Neural-network predictions for known or invented materials.

Formula, Symmetry, Theory, Pugh's ductility index (B/G)
MgZn₂CdTe₂Se₂, "P222₁, No. 17", ML-r2SCAN+rVV10, 2.61
Pt₃Ru₃GeSi₂, "P6̄2m, No. 189", ML-r2SCAN, 3.20
CaMg₆Al₂, "P4/mmm, No. 123", ML-r2SCAN, 1.79
Sr2Pd3AuGa4, P-4m2, ML-r2SCAN, 4.70
AgPd₂Se₄, "Fd3̄m, No. 227", ML-r2SCAN, 5.55
Ba₆In₂OF, "Fm3̄m, No. 225", ML-r2SCAN+rVV10, 1.89
MgLa₂Te₄, "I4̄2d, No. 122", ML-r2SCAN+rVV10, 2.04
Hf₃NbSn₂C₂, "P3m1, No. 156", ML-r2SCAN, 1.71
Sc4As3P, Cmmm, ML-r2SCAN, 1.49
CaGe₃Bi₄, "C2/m, No. 12", ML-r2SCAN+rVV10, 2.49
Mn₃Ge₂Te₆, "P3̄1c, No. 163", ML-r2SCAN+rVV10, 1.68
ZrTa3BiS3O20, P-31m, ML-r2SCAN, 1.92